Wherever a method is named below, the value is a machine-learned estimate of what it would give, not a calculation or measurement. Some random noise has been added.

System: an interstitial C atom held at a complex of one vacancy and four Be on adjoining lattice sites in silicon; functional: ML-predicted HSE06; sequential binding energy (energy with which the preformed neutral cluster holds one further neutral interstitial): 2.1 eV.
Based on ML-predicted HSE06, the neutral-pair binding energy for one Zn atom in an interstitial position paired with the Mg-on-Si substitution at nearest-neighbour distance in SiGe, ordered as zinc blende (the real alloy is random) is estimated at 2.2 eV.
We consider N at an interstitial site added to a cluster of three S substituted next to a vacancy in Ge, for which the ML-predicted HSE06 trap binding energy (last interstitial only, all species neutral, positive if trapped) is 1.31 eV.
For a system consisting of germanium containing substitutional Sn on the Ge site and P at a site normally held by Ge as nearest neighbours, the ML-predicted HSE06 defect-pair binding energy (all species neutral, positive for attraction) is 0.7 eV.
Turning to Si containing an extra W atom between lattice sites attached to a cluster of three Ge substituted next to a vacancy, the ML-predicted HSE06 neutral-interstitial binding energy amounts to 3.3 eV.
What does ML-predicted HSE06 give for the trapping energy (energy released when the neutral cluster binds one more neutral interstitial) of the vacancy-centred BV cluster in silicon with an interstitial Pd atom attached? 4.0 eV.
Within the ML-predicted HSE06 approximation, the defect-defect binding energy for one Ti atom in an interstitial position as a nearest neighbour of the Ca_Si substitutional defect in silicon (remark: all defects neutral) takes the value 2.3 eV.
With exchange and correlation described by ML-predicted HSE06, the pairwise binding energy for the first-neighbour pair formed by substitutional O on the Si site and Sn on the Ge sublattice in SiGe (remark: all defects neutral) is 0.8 eV.
With exchange and correlation described by ML-predicted HSE06, the overall cluster binding energy (all species neutral, positive when more stable than the fully separated parts) for a complex of one vacancy and one Mg and three Se on adjoining lattice sites in germanium is 7.80 eV.
Entry for the nearest-neighbour pair of Be substituting for Ge and one Se atom in place of a host Ge atom in Ge (Fd-3m): ML-predicted HSE06 defect binding energy (pair and separate parts all uncharged, positive means bound) = about 1.81 eV.
Turning to the F interstitial paired with a single S interstitial at nearest-neighbour distance in silicon, the ML-predicted HSE06 pair dissociation energy (energy needed to split the neutral pair into isolated neutral defects) amounts to about 1.3 eV.
The ML-predicted HSE06 value of the association energy (energy released on pairing, with all species neutral) for a single Cl atom replacing Si and a single Mo atom replacing Si on neighbouring sites in silicon is 2.3 eV.
For the total association energy (energy released when the vacancy and all dopants come together, all species neutral) for a vacant site bordered by two Zn in substitutional positions in Ge, the ML-predicted HSE06 value is about 1.93 eV.
Within ML-predicted HSE06, the defect-defect binding energy for Ni at a site normally held by Ge and C at an interstitial site side by side in germanium (remark: all defects neutral) comes to about 1.6 eV.
Checked the ML-predicted HSE06 pair stabilization energy (energy saved by combining two neutral defects into a neutral complex) for Ni on the Si sublattice paired with Cu at a site normally held by Si at nearest-neighbour distance in SiGe (F-43m) and got about 0.1 eV.
